1. Cd₂Ge₂As₃P (space group C2), Mo atom occupying an As lattice site: ML-DD-RSH-CAM (remark: further charges may be stable) ε(0/-1) − Ev 0.63 eV
2. MoSi (space group Cmcm): ML-r2SCAN, quasi-harmonic to first order r²SCAN orientation-averaged coefficient of linear thermal expansion at room temperature 6.5 ppm/°C
3. Rb₂FrH₃ (space group P3̄m1): ML-HSE06 estimated band gap Eg 3.23 eV
4. TlH₅P₂O₆ (space group C2/c): ML-r2SCAN mh* 3.7 m_0
5. MgZn2B2N4 (space group R-3m): ML-r2SCAN static relative permittivity 10.0
6. AuPd₃Sc₄ (space group R3̄m), (112̄6) slab: ML-RPBE RPBE adsorption energy of C 2.10 eV
7. WFr₂Br₆ (space group Fm3̄m): ML-r2SCAN+U+rVV10 estimated band gap Eg 1.36 eV
8. film of largely disordered Sr₃Al on amorphous Al₂O₃: ML-r2SCAN (remark: a learned potential made the glass; this method failed a lab check) effective work function 3.14 eV
9. CoSi(111) on a MgAl₂S₄(0001) (R3̄m) substrate: ML-r2SCAN+rVV10 with HSE06 band edges (remark: this method failed a lab check) Schottky barrier height for electrons 0.73 eV
10. trirutile Al₂TeO₆, neutral missing O atom, in the oxygen-rich limit: ML-r2SCAN+U E_form 3.40 eV
11. Ga₅Hf₄ (space group I4/mmm), (107) slab: ML-r2SCAN work function 4.31 eV
12. Hg₂Ti₃B₄ (space group Immm), (001) slab: ML-LDA γ_surf 0.82 J/m²
13. Cu6SnWS8 (space group F-43m), Nb on W's site, in the growth that favours it most: ML-r2SCAN with HSE06 band edges (remark: further charges may be stable) defect formation enthalpy with the Fermi energy at midgap 0.39 eV
14. LaSn₃(100) on a Dy₂O₃(110) substrate: ML-r2SCAN+rVV10 with HSE06 band edges (remark: this method failed a lab check; 4f levels left out) Schottky barrier height for electrons 1.36 eV
15. film of AlCr on amorphous HfO₂: ML-r2SCAN (remark: a learned potential made the glass) unrelaxed work of adhesion 2.04 J/m²
16. a-W₀.₇₉Te₀.₁₆Si₀.₀₅O₂.₇₉: ML-r2SCAN+rVV10 (remark: a learned potential made the glass) mass density 5.43 g/cm³
17. Ti₃Mg₂O₈ (space group P4₃32), interstitial O, under the most favorable growth conditions for the defect: ML-r2SCAN with HSE06 band edges (remark: further charges may be stable) defect formation enthalpy with the Fermi energy at midgap 2.55 eV
18. MgTe₀.₀₆₂₅S₀.₉₃₇₅/In₀.₄₃₇₅Ga₀.₅₆₂₅As₀.₅₆₂₅P₀.₄₃₇₅ interface, coherently strained to (110)-oriented InP: ML-HSE06 + SOC (remark: this method failed a lab check) ΔEv (MgS₀.₉₃₇₅Te₀.₀₆₂₅ relative to In₀.₄₃₇₅Ga₀.₅₆₂₅As₀.₅₆₂₅P₀.₄₃₇₅) -1.51 eV
19. TaMg₂LaP₄ (space group Pmn2₁): ML-r2SCAN optical permittivity ε_opt 8.5
20. HfTaCo4 (space group F-43m), (331) surface: ML-r2SCAN work function 4.23 eV
21. HfNi₂Si₂/CdZnTe₂(110): ML-r2SCAN with HSE06 band edges (remark: this method failed a lab check) Schottky barrier height for electrons 0.61 eV
22. C₁₄H₁₈ClN₃O₄ (space group P2₁2₁2₁): ML-HSE06 optical permittivity ε_opt 2.66
23. InAg₆Sr₂ (space group Cmcm): ML-r2SCAN shear modulus μ 17.3 GPa
24. InTlSe (space group P-3m1): ML-r2SCAN+rVV10 E_form -0.38 eV per atom
25. Ac2CrO6 (space group I-42m): ML-r2SCAN bulk modulus B 96 GPa
26. amorphous Zn51Se26B23 oxide: ML-r2SCAN+rVV10 (remark: a learned potential made the glass) mass density 4.49 g/cm³
27. Ga₃Ce₄BO₁₂ (space group I4/m): ML-r2SCANh (remark: without LO-TO splitting) highest optical phonon frequency at Γ 953 1/cm
28. Hf₂OS₃ (space group P3̄m1): ML-HSE06 optical permittivity ε_opt 6.28
29. Sn₁₃Ga₄Ca₃ (space group Pm3̄n): ML-r2SCAN shear modulus μ 11.2 GPa
30. rhombohedral Ga₂O₃(101̄1)/FeAs₂(101) heterostructure: ML-r2SCAN+rVV10 with HSE06 band edges ΔEv (Ga₂O₃ relative to FeAs₂) -3.19 eV
31. Cs3Ag2PdCl9 (space group P-3m1): ML-HSE06 estimated band gap Eg 0.00 eV
32. SnAuTe (space group Pmn2₁), (210) slab: ML-RPBE CO adsorption energy using the revised PBE functional of Hammer, Hansen and Nørskov -0.11 eV